Machine-learning estimates, not calculations

orthorhombic PtGe2(101) grown on cubic YIr2(111) | estimated r2SCAN+rVV10 | W_sep: 3.2 J/m^2
tetragonal Fe2B(211) grown on orthorhombic TiSi(110) | estimated r2SCAN+rVV10 | W_sep: 3.4 J/m^2